Estimates, from a fitted model

For each compound: ML-estimated band gap [eV]; ML-estimated Debye θ [kelvins]
Ca0.92Pb0.08F2 | 8.6, 460
Cs2ZnGeO4 | 4.8, 260
TePb2S | 0.34, 170
MgH2P2O7 | 7.9, 510
Bi0.54ISb0.46Se | 1.4, 130
MgSn0.5Si0.5P2 | 2.0, 380
K7CoP4 | 0.75, 220
In0.8Ga0.2As0.12P0.88 | 1.5, 310